Estimates from a network trained on simulations for materials that may not exist

When glassy Ca–Ta–Zr–O–N (21.6 at.% Ca, 15.7 at.% Ta, 5.1 at.% Zr, 31.1 at.% O and 26.5 at.% N) is calculated with ML-r2SCAN+rVV10 (remark: a learned potential made the glass), the mass density is 5.71 g cm⁻³.

We ran ML-r2SCAN+rVV10 on glassy In–Al–Hf–O (17.6 at.% In, 11.5 at.% Al, 9.2 at.% Hf and 61.8 at.% O) (remark: a learned potential made the glass) and found that its mass density is 6.64 g cm⁻³.

We ran ML-r2SCAN+rVV10 on glassy Zn–In–Al–O (25.2 at.% Zn, 12.6 at.% In, 7.2 at.% Al and 55 at.% O) (remark: a learned potential made the glass) and found that its mass density is 5.60 g cm⁻³.

When glassy Zr–Hf–Bi–O (28.2 at.% Zr, 3.7 at.% Hf, 1.7 at.% Bi and 66.4 at.% O) is calculated with ML-r2SCAN+rVV10 (remark: a learned potential made the glass), the mass density is 6.16 g cm⁻³.

We ran ML-r2SCAN+rVV10 on amorphous Pt53Al47 oxynitride with 16% N (remark: a learned potential made the glass) and found that its mass density is 6.83 g cm⁻³.

We ran ML-r2SCAN+rVV10 on glassy Ge32Si1.3O66.7 (remark: a learned potential made the glass) and found that its mass density is 3.53 g cm⁻³.

We ran ML-r2SCAN+rVV10 on glassy Si–B–Mg–La–O–N (18.4 at.% Si, 9.6 at.% B, 8.7 at.% Mg, 7 at.% La, 28.1 at.% O and 28.1 at.% N) (remark: a learned potential made the glass) and found that its mass density is 3.52 g cm⁻³.

We ran ML-r2SCAN+rVV10 on glassy ZrSbSe (atomic ratio Zr:Sb:Se = 16:28:56) (remark: a learned potential made the glass) and found that its mass density is 5.25 g cm⁻³.

We ran ML-r2SCAN+rVV10 on amorphous Ge22Ga18Te60 (remark: a learned potential made the glass) and found that its mass density is 5.35 g cm⁻³.

When glassy GeSiAsTe (atomic ratio Ge:Si:As:Te = 9:13:34:44) is calculated with ML-r2SCAN+rVV10 (remark: a learned potential made the glass), the mass density is 4.86 g cm⁻³.

When glassy Hf–Mg–Zr–O–N (20.6 at.% Hf, 14.4 at.% Mg, 6.2 at.% Zr, 40.6 at.% O and 18.2 at.% N) is calculated with ML-r2SCAN+rVV10 (remark: a learned potential made the glass), the mass density is 7.30 g cm⁻³.

We ran ML-r²SCAN on melt-quenched amorphous FeCoSiB (atomic ratio Fe:Co:Si:B = 40:21:32:7) (remark: a learned potential made the glass) and found that its mass density is 6.67 g cm⁻³.

When amorphous Sn42Nb32As26 oxide is calculated with ML-r2SCAN+rVV10 (remark: a learned potential made the glass), the mass density is 5.12 g cm⁻³.

We ran ML-r2SCAN+rVV10 on glassy LaSnGeAs (atomic ratio La:Sn:Ge:As = 55:4:25:16) (remark: a learned potential made the glass) and found that its mass density is 6.22 g cm⁻³.

We ran ML-r2SCAN+rVV10 on glassy Zn–Si–Ta–Ge–O (24.4 at.% Zn, 6.5 at.% Si, 4.9 at.% Ta, 4.9 at.% Ge and 59.3 at.% O) (remark: a learned potential made the glass) and found that its mass density is 5.34 g cm⁻³.

When amorphous In86Mo7Co7 oxide is calculated with ML-r2SCAN+rVV10 (remark: a learned potential made the glass), the mass density is 6.78 g cm⁻³.